Ga₆Al₂Be₉Nd₆O₃₀ (P4̄2₁m, No. 113), (100) face; ML-r²SCAN; γ_surf: 1.55 J/m2